Machine-learning estimates, not calculations

cubic BaS(100) covered by cubic Co2FeAl(100) was studied in ML-estimated r2SCAN+rVV10 (remark: this method failed a lab check: work of separation), where its work of separation equals 1.23 J/m².

cubic ZrIr3(110) covered by cubic HoRh(100) was studied in ML-estimated r2SCAN+rVV10, where its work of separation equals 4.91 J/m².

Within ML-estimated r2SCAN+rVV10, cubic Na2O(110) covered by monoclinic In6S7(101) is found to have a work of separation of 0.73 J/m².

tetragonal RuO2(110) covered by rhombohedral Ti8C5(01-12) was studied in ML-estimated r2SCAN+rVV10, where its work of separation equals 6.51 J/m².

Within ML-estimated r2SCAN+rVV10, cubic LuRh2(110) covered by tetragonal NbP(103) is found to have a work of separation of 3.53 J/m².

Within ML-estimated r2SCAN+rVV10, cubic NaBr(100) covered by tetragonal Ta3B2(100) (remark: this method failed a lab check: work of separation) is found to have a work of separation of 0.58 J/m².

orthorhombic Ni2Si(100) covered by orthorhombic YSi(010) was studied in ML-estimated r2SCAN+rVV10, where its work of separation equals 3.33 J/m².

Fm-3m Ni(111) on I4/mmm PbF4(001) was studied in ML-estimated r2SCAN+rVV10 (remark: this method failed a lab check: work of separation), where its work of separation equals 1.7 J/m².

cubic LaZn(111) covered by hexagonal V2AlC(0001) was studied in ML-estimated r2SCAN+rVV10, where its work of separation equals 3.03 J/m².

Within ML-estimated r2SCAN+rVV10, Sb(0001) on SrVO3(110) (cubic perovskite structure) (remark: this method has passed no lab check, and failed one on pairs that react) is found to have a work of separation of 0.37 J/m².

tetragonal Ba2PbO4(001) covered by orthorhombic FeB(110) was studied in ML-estimated r2SCAN+rVV10 (remark: this method failed a lab check: work of separation), where its work of separation equals 1.28 J/m².

Within ML-estimated r2SCAN+rVV10, Im-3m Fe(110) on P4/mmm BaNb7O9(001) is found to have a work of separation of 1.93 J/m².